At the ML-r2SCAN with HSE06 band edges level, a RhSb contact to AlGaN2 (000-1) (remark: this method failed a lab check) shows an n-type SBH of 2.59 eV.
At the ML-r2SCAN with HSE06 band edges level, a ZrBi contact to β-Ga2O3 (010) (remark: this method failed a lab check) shows an n-type SBH of -0.03 eV.
According to ML-r2SCAN with HSE06 band edges, a WIr3 contact to In2AsP (110) (remark: this method failed a lab check) has an n-type SBH of -0.18 eV.
At the ML-r2SCAN with HSE06 band edges level, a La5Si3 contact to 4H-SiC (000-1) (remark: this method failed a lab check) shows an n-type SBH of 2.05 eV.
At the ML-r2SCAN with HSE06 band edges level, LaPt2 on InP(001) (remark: this method failed a lab check) shows an n-type SBH of 0.11 eV.
According to ML-r2SCAN with HSE06 band edges, a LaTe contact to Si (110) (remark: this method failed a lab check) has an n-type SBH of 0.57 eV.
At the ML-r2SCAN with HSE06 band edges level, a ReSi contact to β-Ga2O3 (100) (remark: this method failed a lab check) shows an n-type SBH of 0.31 eV.
According to ML-r2SCAN with HSE06 band edges, a NbNi3 contact to Si (100) (remark: this method failed a lab check) has an n-type SBH of 0.50 eV.
According to ML-r2SCAN with HSE06 band edges, a RuB2 contact to AlGaN2 (10-10) (remark: this method failed a lab check) has an n-type SBH of 1.44 eV.
According to ML-r2SCAN with HSE06 band edges, a WNi4 contact to Si (111) (remark: this method failed a lab check) has an n-type SBH of 0.57 eV.
According to ML-r2SCAN with HSE06 band edges, a TaC contact to GaN (10-10) (remark: this method failed a lab check) has an n-type SBH of 0.54 eV.
According to ML-r2SCAN with HSE06 band edges, a PdSn contact to diamond (100) (remark: this method failed a lab check) has an n-type SBH of 4.50 eV.
According to ML-r2SCAN with HSE06 band edges, a Hf5Si3 contact to Si (110), with B segregation (remark: this method failed a lab check) has an n-type SBH of 0.43 eV.
According to ML-r2SCAN with HSE06 band edges, PdGa5 on ZnO(0001) (remark: this method failed a lab check) has an n-type SBH of -0.03 eV.
According to ML-r2SCAN with HSE06 band edges, LaPt2 on Ge(001) (remark: this method failed a lab check) has an n-type SBH of 0.38 eV.
At the ML-r2SCAN with HSE06 band edges level, ScIn3 on Si(111) (remark: this method failed a lab check) shows an n-type SBH of 0.27 eV.
At the ML-r2SCAN with HSE06 band edges level, a WIr contact to β-Ga2O3 (100) (remark: this method failed a lab check) shows an n-type SBH of 0.57 eV.
At the ML-r2SCAN with HSE06 band edges level, an Er5Ga3 contact to Ge (100) (remark: this method failed a lab check; 4f levels left out) shows an n-type SBH of 0.24 eV.
According to ML-r2SCAN with HSE06 band edges, a ScCo contact to 4H-SiC (0001) (remark: this method failed a lab check) has an n-type SBH of 1.26 eV.
According to ML-r2SCAN with HSE06 band edges, a PtAl2 contact to ZnS (001) (remark: this method failed a lab check) has an n-type SBH of 1.26 eV.
According to ML-r2SCAN with HSE06 band edges, a Hf2Au contact to Si (111) (remark: this method failed a lab check) has an n-type SBH of 0.32 eV.
At the ML-r2SCAN with HSE06 band edges level, an YRh5 contact to AlGaSb2 (110) (remark: this method failed a lab check) shows an n-type SBH of 0.46 eV.
According to ML-r2SCAN with HSE06 band edges, a Rh2Ge contact to O-terminated diamond (111) (remark: this method failed a lab check) has an n-type SBH of 3.90 eV.
According to ML-r2SCAN with HSE06 band edges, a GdB6 contact to BP (001) (remark: this method failed a lab check; 4f levels left out) has an n-type SBH of 0.97 eV.
According to ML-r2SCAN with HSE06 band edges, a LaPd5 contact to Si (110), with H segregation (remark: this method failed a lab check) has an n-type SBH of 0.62 eV.
At the ML-r2SCAN with HSE06 band edges level, a NbZn3 contact to AlGaN2 (000-1) (remark: this method failed a lab check) shows an n-type SBH of 2.49 eV.
According to ML-r2SCAN with HSE06 band edges, AuGa on AlGaAs2(110) (remark: this method failed a lab check) has an n-type SBH of 1.11 eV.
According to ML-r2SCAN with HSE06 band edges, a Zr2Pd contact to GaN (10-10) (remark: this method failed a lab check) has an n-type SBH of 0.70 eV.
According to ML-r2SCAN with HSE06 band edges, a ZrZn contact to ZnO (0001) (remark: this method failed a lab check) has an n-type SBH of -0.69 eV.
According to ML-r2SCAN with HSE06 band edges, a WC contact to Si (100), with Ag segregation (remark: this method failed a lab check) has an n-type SBH of 0.49 eV.
According to ML-r2SCAN with HSE06 band edges, a Ti2In5 contact to Si (111) (remark: this method failed a lab check) has an n-type SBH of 0.45 eV.
According to ML-r2SCAN with HSE06 band edges, a Mo3S4 contact to ZnO (000-1) (remark: this method failed a lab check) has an n-type SBH of 0.96 eV.